# A fitted model's guesses

Ra6Mg6Ge12Ir9Rh5 (F-43m)
functional: ML-DFT-r2SCAN
least unscreened plasma energy over polarisations: 1.5 eV